Machine-learning estimates for known or invented materials

Within ML-r²SCAN, Na6Zn5SiF20 (P21/c) is found to have a highest longitudinal-optic (LO) polar mode frequency of 749 1/cm.
rhombohedral Y8AuSe4S3 (R-3m) was studied in ML-r²SCAN, where its reflectivity at 650 nm equals 53.5 %.
Within ML-r²SCAN+rVV10, orthorhombic KLi2Sb (Pmmn) is found to have a cohesive energy Ec including the spin-orbit interaction of 2.39 eV atom⁻¹.
monoclinic Ba2MnWO6 (P2_1/c) was studied in ML-r²SCAN+U, where its max. atomic moment equals 4.3 μB.
Within ML-r²SCAN, Mg5Ag5Ge2 (C2/m) is found to have a ρλ along the most favorable axis of 14.3 ×10⁻¹⁶ Ω m².
tetragonal YLiSe2 (P-42_1m) was studied in ML-r²SCAN shifted to the HSE06 gap, where its optical constant n at 589 nm equals 2.62.
Within ML-r²SCAN+rVV10, Y2ZrTe5 (Pnma) is found to have a D_calc of 6.49 g/cm3.
Within ML-r²SCAN, tetragonal CuAu2Ga2 (P4/m) is found to have a free-carrier plasma energy without interband screening of 6.00 eV.
Within ML-r²SCAN, tetragonal YMn6Ge6 (I4/mmm) is found to have a normalized volume derivative of the magnetic moment, (V/M)(dM/dV) of 1.12.
tetragonal Mg5Ni4Ag (P4/mmm) was studied in ML-r²SCAN, where its ρλ product along the least favorable axis equals 14.1 ×10⁻¹⁶ Ω m².
rhombohedral AgRhO2 (R3m) was studied in ML-r²SCAN shifted to the HSE06 gap, where its direct absorption edge (α = 1 μm⁻¹) equals 2.45 eV.
Within ML-r²SCAN, monoclinic Au3GaP7 (P2_1/m) is found to have a specific heat at constant volume at 298 K of 0.272 J g⁻¹ K⁻¹.
tetragonal TaMnRh2 (P4/mmm) was studied in ML-r²SCAN, where its density of states at the Fermi level with spin-orbit coupling equals 0.516 per eV per atom.
tetragonal RbKGa3 (I4/mmm) was studied in ML-HSE06 with spin–orbit coupling, where its conduction-band density-of-states effective mass equals 0.52 m_0.
Within ML-r²SCAN, tetragonal Ge3AgCo4 (I4/mmm) is found to have a ratio of absorption cross-section to particle volume for a small sphere suspended in water at wavelengths of 700 to 1350 nm of 5.18 μm²/μm³.
triclinic Ba2YAlS5 (P1) (for T = 300 K) was studied in ML-r²SCAN+rVV10, where its median mean free path Λ of thermal energy carriers equals 34.1 nm.
Within ML-r²SCAN+rVV10 shifted to the HSE06 gap, trigonal Al4CrInTe9 (P3) is found to have a direct absorption edge (α = 10 μm⁻¹) of 1.91 eV.
Within ML-r²SCAN, tetragonal Ti4InRh3 (I4/mmm) is found to have a K/μ of 3.45.
Within ML-r²SCAN, orthorhombic PbSi3C4 (Amm2) is found to have a vibrational contribution to the free energy at 200 K of 89.3 meV per atom.
A neutral Zr monovacancy (VZr) in tetragonal Zr2Ga (I4/mcm) (zirconium chemical potential at its upper limit) was studied in ML-r²SCAN, where its energy of formation with atoms fixed at their unrelaxed positions equals 3.55 eV.
monoclinic Ag2Sb4S11 (C2/m) was studied in ML-r²SCAN, where its polaronic binding energy of a conduction electron equals 27 meV.
Au3TaTe4 (P-43m) was studied in ML-r²SCAN shifted to the HSE06 gap with spin–orbit coupling, where its direct absorption coefficient at 589 nm equals 12.7 per μm.
ZnCo2Br6 (P-421m) (at 300 K) was studied in ML-r²SCAN+U, where its constant-volume heat capacity equals 1.41 MJ/(m³ K).
Within ML-r²SCAN+rVV10 shifted to the HSE06 gap, Y2Ti7Tl2Te3O24 (R-3) is found to have a direct absorption edge (α = 10 μm⁻¹) of 4.18 eV.
Mn2Sn6As9Au3 (P4/mmm) was studied in ML-r²SCAN, where its density of states at the Fermi energy equals 0.367 per eV per atom.
monoclinic Co2(PO4)I (P2_1/m) was studied in ML-r²SCAN+U, where its vibrational contribution to the free energy at 100 K equals 69.3 meV per atom.
monoclinic CaRhIrAs2 (C2/c) was studied in ML-r²SCAN, where its solar absorptance αs (opaque) equals 50.4 %.
Within ML-r²SCAN, rhombohedral CaCuSn (R3m) is found to have a real part of the dielectric function at 633 nm of 9.4.
Within ML-r²SCAN, cubic TiPdAuIn (F-43m) is found to have a density of states at the Fermi level of 0.563 per eV per atom.
Within ML-r²SCAN, monoclinic In8PdGa2 (C2/m) is found to have a ρλ product along the least favorable axis of 15.0 ×10⁻¹⁶ Ω m².
orthorhombic U2TiS5(031) (Pnma) was studied in ML-r²SCAN+rVV10, where its average surface stress (fxx + fyy)/2 (positive in tension) equals 1.05 N/m.
Within ML-r²SCAN, cubic Mn4Co4Rh4SnSb3 (P-43m) is found to have an unsigned degree of spin polarisation at EF of 86.5 %.